Within ML-r2SCAN, amorphous strontium titanium silicon oxide (Ti/(Sr+Ti+Si) = 0.39, Si/(Sr+Ti+Si) = 0.14) (remark: a learned potential made the glass) is found to have an estimated E$_{g}$ including tail states of 3.6 eV.

Within ML-r2SCAN, amorphous SiTaAlON (32.4 at.% Si, 1.4 at.% Ta, 1 at.% Al, 56.1 at.% O and 9.1 at.% N) (remark: a learned potential made the glass) is found to have an estimated E$_{g}$ including tail states of 3.3 eV.

Within ML-HSE06, amorphous Te-Si-S-Ga (28 at.% Si, 19 at.% S and 9 at.% Ga, balance Te) (remark: a learned potential made the glass) is found to have an estimated band gap excluding tail states of 2.0 eV.

amorphous Ga-Se-Sb-S (32 at.% Se, 8 at.% Sb and 6 at.% S, balance Ga) was studied in ML-r2SCAN+D3 (remark: a learned potential made the glass), where its estimated band gap excluding tail states equals 1.7 eV.

amorphous GeMgON (27.2 at.% Ge, 13.4 at.% Mg, 42.8 at.% O and 16.6 at.% N) was studied in ML-r2SCAN (remark: a learned potential made the glass), where its estimated E$_{g}$ including tail states equals 2.7 eV.

amorphous silicon lanthanum titanium oxide (La/(Si+La+Ti) = 0.32, Ti/(Si+La+Ti) = 0.3) was studied in ML-HSE06 (remark: a learned potential made the glass), where its estimated E$_{g}$ including tail states equals 4.7 eV.

Within ML-r2SCAN, amorphous silicon titanium scandium oxide (Ti/(Si+Ti+Sc) = 0.39, Sc/(Si+Ti+Sc) = 0.18) (remark: a learned potential made the glass) is found to have an estimated E$_{g}$ including tail states of 3.2 eV.

Within ML-r2SCAN, amorphous Se74Ta26 oxynitride with 12% N (remark: a learned potential made the glass) is found to have an estimated E$_{g}$ including tail states of 2.6 eV.

amorphous Si50La45Ta5 oxide was studied in ML-HSE06 (remark: a learned potential made the glass), where its estimated E$_{g}$ including tail states equals 5.7 eV.

amorphous S-Se-Ge (28 at.% Se and 24 at.% Ge, balance S) was studied in ML-r2SCAN+D3 (remark: a learned potential made the glass), where its estimated band gap excluding tail states equals 2.2 eV.

amorphous Te-S-Si-Se (31 at.% S, 20 at.% Si and 6 at.% Se, balance Te) was studied in ML-r2SCAN+D3 (remark: a learned potential made the glass), where its estimated band gap excluding tail states equals 1.4 eV.

Within ML-HSE06, amorphous Ga95La5 oxynitride with 23% N (remark: a learned potential made the glass) is found to have an estimated E$_{g}$ including tail states of 3.4 eV.

Within ML-HSE06, amorphous S-As-Si-Sb (24 at.% As, 15 at.% Si and 12 at.% Sb, balance S) (remark: a learned potential made the glass) is found to have an estimated band gap excluding tail states of 2.5 eV.

amorphous Si66Ta29Ti5 oxide was studied in ML-r2SCAN (remark: a learned potential made the glass), where its estimated E$_{g}$ including tail states equals 3.9 eV.

amorphous Si17Ga9Sb6Se68 was studied in ML-HSE06 (remark: a learned potential made the glass), where its estimated band gap excluding tail states equals 2.4 eV.

amorphous Se-Ge-Ga-Si (18 at.% Ge, 14 at.% Ga and 11 at.% Si, balance Se) was studied in ML-HSE06 (remark: a learned potential made the glass), where its estimated band gap excluding tail states equals 2.3 eV.

Within ML-HSE06, amorphous Te-Ga (26 at.% Ga, balance Te) (remark: a learned potential made the glass) is found to have an estimated band gap excluding tail states of 1.4 eV.

Within ML-HSE06, amorphous S-Ge-Te (31 at.% Ge and 5 at.% Te, balance S) (remark: a learned potential made the glass) is found to have an estimated band gap excluding tail states of 2.8 eV.

amorphous yttrium silicon scandium oxide (Si/(Y+Si+Sc) = 0.33, Sc/(Y+Si+Sc) = 0.14) was studied in ML-HSE06 (remark: a learned potential made the glass), where its estimated E$_{g}$ including tail states equals 5.5 eV.

Within ML-r2SCAN, amorphous SiTaON (29.3 at.% Si, 4 at.% Ta, 62.7 at.% O and 4 at.% N) (remark: a learned potential made the glass) is found to have an estimated E$_{g}$ including tail states of 3.3 eV.

Within ML-r2SCAN, amorphous silicon lanthanum magnesium oxide (La/(Si+La+Mg) = 0.41, Mg/(Si+La+Mg) = 0.03) (remark: a learned potential made the glass) is found to have an estimated E$_{g}$ including tail states of 4.6 eV.

amorphous lanthanum aluminum magnesium oxide (La$_{0.76}$Al$_{0.2}$Mg$_{0.04}$O$_{1.48}$) was studied in ML-r2SCAN (remark: a learned potential made the glass), where its estimated E$_{g}$ including tail states equals 3.9 eV.

amorphous aluminum yttrium silicon oxide (Y/(Al+Y+Si) = 0.42, Si/(Al+Y+Si) = 0.1) was studied in ML-r2SCAN (remark: a learned potential made the glass), where its estimated E$_{g}$ including tail states equals 4.3 eV.

Within ML-r2SCAN+D3, amorphous S-As (31 at.% As, balance S) (remark: a learned potential made the glass) is found to have an estimated band gap excluding tail states of 2.1 eV.